Surrogate-model predictions

When interstitial C next to interstitial Mn in silicon is calculated with ML-HSE06 (remark: shallow levels aren't counted), the ε(0/-1) − E_V is 1.04 eV.
When the Cu_Hf-In_Hf pair in m-HfO2 is calculated with surrogate HSE06 (remark: shallow levels aren't counted), the -3/-4 transition level relative to the CBM (downward) is 2.28 eV.
When the N_O substitutional defect directly beside F at an interstitial site in α-Al2O3 is calculated with ML-HSE06 (remark: shallow levels aren't counted), the position of the +4/+3 level above the VBM is 0.35 eV.
We ran estimated HSE06 on a complex of interstitial H and a single Be interstitial at nearest-neighbour separation in h-BN (space group P63/mmc) (remark: shallow levels aren't counted) and found that its +3/+1 level relative to the VBM is 0.1 eV.
When substitutional Be on the Al site paired with Cd on the Al sublattice at nearest-neighbour distance in wurtzite AlN (space group P63mc) is calculated with ML-estimated HSE06, the reaction energy gain for Be_Al(0) + Cd_Al(-1) → Be_Al–Cd_Al(-1) is 0.32 eV.
When Si at a C site beside a Mg atom occupying a Si site in 4H-SiC is calculated with estimated HSE06 (remark: shallow levels aren't counted), the (+3/+2) level measured from the valence band maximum is 0.17 eV.
We ran ML-estimated HSE06 on the nearest-neighbour pair of Ga at a site normally held by Zr and the P-on-Zr substitution in m-ZrO2 and found that its charge-conserving binding energy for Ga_Zr(+1) + P_Zr(+2) → Ga_Zr–P_Zr(+3) is 0.49 eV.
When P at a site normally held by Si and a single Mn atom replacing Si on neighbouring sites in Si2N2O (space group Cmc21) is calculated with ML-HSE06, the binding energy for E_F pinned at mid-gap is 1.23 eV.
When Ga on Si's site next to interstitial Cu in zircon, ZrSiO4 is calculated with estimated HSE06, the binding energy at E_F = mid-gap is 0.66 eV.
When C on O's site next to In on Be's site in wurtzite BeO is calculated with ML-estimated HSE06, the energy lowering upon pairing, C_O(-2) + In_Be(-1) → C_O–In_Be(-3) is 0.07 eV.
When Bi_int [+3] in wurtzite ZnO is calculated with ML-r2SCAN, the long-range migration barrier is 1.24 eV.
We ran estimated HSE06 on one As atom in place of a host O atom next to a single N atom replacing O in α-quartz SiO2 (remark: shallow levels aren't counted) and found that its depth of the +1/0 level below the CBM is 4.91 eV.
When a nearest-neighbor pair of Ni substituting for C and a Mg atom occupying a C site in C (space group Fd-3m) is calculated with ML-estimated HSE06, the binding energy of the pair in charge state 0 is 6.22 eV.
We ran surrogate r2SCAN on the 0 state of diffusing S interstitials in CdTe (zinc-blende) and found that its activation energy for migration is 0.57 eV.
We ran ML-predicted r2SCAN on Ru_Zr–V_Zr pair in ZrN (rock-salt) and found that its migration barrier is 3.74 eV.
We ran estimated HSE06 on the nearest-neighbour configuration of Be at a site normally held by Zr and La at a site normally held by Zr in Hf0.5Zr0.5O2 in hafnia's polar orthorhombic form, with Hf and Zr in alternate (001) planes and found that its fixed-charge binding energy for Be_Zr(+1) + La_Zr(-1) → Be_Zr–La_Zr(0) is 1.53 eV.
We ran surrogate HSE06 on the V_Mg-Cu_i pair in MgO (space group Fm-3m) and found that its neutral complex dissociation energy is 10.16 eV.
We ran estimated HSE06 on the nearest-neighbour configuration of one Cu atom in place of a host Ce atom and substitutional C on the O site in fluorite CeO2 (remark: shallow levels aren't counted) and found that its transition level above valence band (+5/+4) is 0.9 eV.
When interstitial Li next to interstitial N in bulk 2H-MoS2 is calculated with ML-predicted HSE06 (remark: shallow levels aren't counted), the ε(+2/+1) above the valence band maximum is 0.13 eV.
We ran ML-estimated HSE06 on a complex of an Y atom occupying a Ga site and Zn replacing a Ga atom in zinc-blende GaAs and found that its fixed-charge binding energy for Y_Ga(0) + Zn_Ga(-1) → Y_Ga–Zn_Ga(-1) is 0.03 eV.
We ran ML-predicted HSE06 on a complex of B on the Hf site and Ta replacing a Si atom in HfSiO4 (space group I41/amd) and found that its binding energy (positive if they attract) (between neutral defects) is 5.87 eV.
We ran ML-HSE06 on Ni on the Sn sublattice in the first coordination shell of the N_O substitutional defect in rutile SnO2 and found that its complex binding energy with E_F at the valence band's top is 2.32 eV.
When a complex of an interstitial Na atom and Hf on the Ga sublattice at nearest-neighbour separation in InGaZnO4 (space group P2/m) (an ordered alloy) is calculated with ML-predicted HSE06, the binding energy with the Fermi level at the valence band's top is -0.21 eV.
We ran ML-estimated HSE06 on Bi at a Ge site paired with Zn on the Ge site in diamond-cubic Ge (space group Fd-3m) and found that its binding energy of the complex formed via Bi_Ge(+1) + Zn_Ge(-2) → Bi_Ge–Zn_Ge(-1) is 0.8 eV.